Read every value below as a machine-learned estimate of what the stated method would give, not as a calculation or measurement. Some random noise has been added.

The surrogate HSE06 result for the pair binding energy (neutral charge states, negative if unbound) of a pair of adjacent defects in SiGe, ordered as zinc blende (the real alloy is random) comprising one Cr atom in an interstitial position and a single Zr atom replacing Ge is 1.1 eV.
For a system consisting of Na substituting for Si immediately neighbouring a single vanadium interstitial in SiGe (F-43m), the surrogate HSE06 binding energy (neutral pair relative to its separate neutral parts, positive if bound) is about 2.2 eV.
In the surrogate HSE06 description of the Pt-on-Si substitution adjacent to the Pt interstitial in Si (Fd-3m), the neutral complex binding energy is about 1.81 eV.
Turning to the dopant-decorated vacancy Be4V in germanium after capturing one Na atom in an interstitial position, the surrogate HSE06 sequential binding energy (energy with which the preformed neutral cluster holds one further neutral interstitial) amounts to 2.5 eV.
For a system consisting of the nearest-neighbour pair of Zr on the Si sublattice and an extra O atom between lattice sites in Si (Fd-3m), the surrogate HSE06 pair binding strength (energy by which the neutral pair lies below its separate neutral constituents) is 1.2 eV.
